Predictions of a model fitted to DFT (not calculations).

* ZrB2(10-11)/KYS2(0001) interface: ML-r2SCAN+rVV10 with HSE06 band edges (remark: this method failed a lab check) φ_Bn 2.9 eV
* I4/mcm Pt3Ge(101) on F-43m ZnS(100), fit 2: ML-r2SCAN+rVV10 with HSE06 band edges (remark: this method failed a lab check) φ_Bn 2.0 eV
* Au(111)/InN(10-10) interface: ML-r2SCAN+rVV10 with HSE06 band edges (remark: this method failed a lab check) φ_Bn -0.4 eV
* Cmcm ZrGe2(010) on Fd-3m C(100): ML-r2SCAN+rVV10 with HSE06 band edges (remark: this method failed a lab check) φ_Bn 4.4 eV
* ZrMo2(111)/Lu2Si2O7(010) interface, coincidence cell 2: ML-r2SCAN+rVV10 with HSE06 band edges (remark: this method failed a lab check) φ_Bn 2.1 eV
* Pm-3m ScAl3(111) on R-3 CaSnF6(01-12): ML-r2SCAN+rVV10 with HSE06 band edges (remark: this method failed a lab check) φ_Bn 0.8 eV
* Fm-3m Ag(110) on P4/nmm LaCuOSe(102): ML-r2SCAN+rVV10 with HSE06 band edges (remark: this method failed a lab check) φ_Bn 1.7 eV
* Pa-3 PdAs2(110) on R-3 MgTiO3(0001): ML-r2SCAN+rVV10 with HSE06 band edges (remark: this method failed a lab check) φ_Bn 2.2 eV
* Pm-3m HfRu(110) on Pnma NdScO3(101), fit 3: ML-r2SCAN+rVV10 with HSE06 band edges (remark: this method failed a lab check; 4f levels left out) φ_Bn 2.0 eV
* W2B(001)/KAl3(112) (I-4m2) interface: ML-r2SCAN+rVV10 with HSE06 band edges (remark: this method failed a lab check) φ_Bn 0.4 eV
* ThRh3(111)/HfSiO4(100) interface: ML-r2SCAN+rVV10 with HSE06 band edges (remark: this method failed a lab check) φ_Bn 2.6 eV
* P63/mmc Lu(10-10) on P21/c ZrO2(110): ML-r2SCAN+rVV10 with HSE06 band edges (remark: this method failed a lab check) φ_Bn 0.7 eV
* Nb(110)/AgGaSe2(101) interface: ML-r2SCAN+rVV10 with HSE06 band edges (remark: this method failed a lab check) φ_Bn 0.3 eV
* Mo2B(001)/monoclinic Al2O3(100) interface: ML-r2SCAN+rVV10 with HSE06 band edges (remark: this method failed a lab check) φ_Bn 1.8 eV
* NiB(010)/Bi4Si3O12(110) interface: ML-r2SCAN+rVV10 with HSE06 band edges (remark: this method failed a lab check) φ_Bn 2.3 eV
* Cmc21 WP2(010) on Fm-3m KCl(100): ML-r2SCAN+rVV10 with HSE06 band edges (remark: this method failed a lab check) φ_Bn 4.2 eV
* Nb(110)/InF3(01-12) interface, coincidence cell 2: ML-r2SCAN+rVV10 with HSE06 band edges (remark: this method failed a lab check) φ_Bn 0.2 eV
* Nb3S4(11-20)/ZnF2(100) interface, coincidence cell 3: ML-r2SCAN+rVV10 with HSE06 band edges (remark: this method failed a lab check) φ_Bn 1.1 eV
* β-W(100)/hexagonal MoS2(0001) interface: ML-r2SCAN+rVV10 with HSE06 band edges (remark: this method failed a lab check) φ_Bn 0.6 eV
* Pd3Sn(111)/CaMg2Sb2(0001) interface: ML-r2SCAN+rVV10 with HSE06 band edges (remark: this method failed a lab check) φ_Bn 0.7 eV
* P63/mmc Co(0001) on Ibam Ba2ZnAs2(010): ML-r2SCAN+rVV10 with HSE06 band edges (remark: this method failed a lab check) φ_Bn 0.2 eV
* Tl(10-10)/hexagonal MoS2(0001) interface, coincidence cell 2: ML-r2SCAN+rVV10 with HSE06 band edges (remark: this method failed a lab check) φ_Bn 0.3 eV
* P4/mmm NbRu(110) on R-3m NaRhO2(0001), fit 2: ML-r2SCAN+rVV10 with HSE06 band edges (remark: this method failed a lab check) φ_Bn 2.1 eV
* P63/mmc Dy(10-10) on P4/nmm SnO(001): ML-r2SCAN+rVV10 with HSE06 band edges (remark: this method failed a lab check; 4f levels left out) φ_Bn -0.1 eV